Estimated by a model fitted to DFT

Task: estimate the ML-predicted hybrid DFT (HSE06) result for Y on Hf's site next to a vacancy of Hf in monoclinic HfO2 (space group P21/c).
Answer: binding energy (positive if they attract) (Y_Hf(-1) + v_Hf(0) → Y_Hf–v_Hf(-1)) 0.32 eV

Task: estimate the estimated hybrid DFT (HSE06) result for a beryllium–copper defect pair (Be$_\text{Ga}$–Cu$_\text{i}$) in wurtzite gallium(III) nitride (space group #186).
Answer: binding energy (positive if they attract) (Fermi level at the conduction band's bottom) 1.28 eV